AlZn2Zr3 [#65], (100) slab by ML-DFT (PBEsol) -> vacuum work function 4.17 eV